Ga₂AsP (R3m), magnesium dopant on a gallium site (Mg(Ga)) / ML-r2SCAN with HSE06 band edges (remark: further charges may be stable) / (−/0) defect level above the top of the valence band 0.03 eV
BaPdF₅ (P1̄), lanthanum dopant on a barium site (La(Ba)) / ML-HSE06 (remark: further charges may be stable) / (−/0) defect level above the top of the valence band 2.60 eV
Zn₄TeSe₃ (R3m), lithium dopant on a zinc site (Li(Zn)) / ML-DD-RSH-CAM (remark: further charges may be stable) / (−/0) defect level above the top of the valence band 0.06 eV
La2ScGaO6 (P21/c), Zr on La's site / ML-HSE06 (remark: further charges may be stable) / (−/0) defect level above the top of the valence band 5.23 eV
AsS₂ (P2₁/c), phosphorus dopant on a sulfur site (P(S)) / ML-r2SCAN+rVV10 with HSE06 band edges (remark: further charges may be stable) / (−/0) defect level above the top of the valence band 1.03 eV
yttrium(III) phosphate (I4₁/amd), zirconium dopant on an yttrium site (Zr(Y)) / ML-r2SCAN with HSE06 band edges (remark: further charges may be stable) / (−/0) defect level above the top of the valence band 7.52 eV
antimony(III) iodide (R3̄), nitrogen dopant on an antimony site (N(Sb)) / ML-HSE06 (remark: further charges may be stable) / (−/0) defect level above the top of the valence band 1.24 eV
KNa₂BO₃ (Pmmn), chlorine dopant on an oxygen site (Cl(O)) / ML-r2SCAN with HSE06 band edges (remark: further charges may be stable) / (−/0) defect level above the top of the valence band 4.35 eV
ZnSnSbAs (Cc), V on Sn's site / ML-r2SCAN+rVV10 with HSE06 band edges (remark: further charges may be stable) / (−/0) defect level above the top of the valence band 0.20 eV
Cs₂CdGeS₄ (Pc), manganese dopant on a germanium site (Mn(Ge)) / ML-HSE06 (remark: further charges may be stable) / (−/0) defect level above the top of the valence band 1.40 eV
Ca₆HfO₈ (Fm3̄m), tantalum dopant on a hafnium site (Ta(Hf)) / ML-HSE06 (remark: further charges may be stable) / (−/0) defect level above the top of the valence band 5.50 eV
Ga₇InP₈ (F4̄3m), phosphorus-on-gallium antisite (P(Ga)) / ML-HSE06 (remark: further charges may be stable) / (−/0) defect level above the top of the valence band 1.91 eV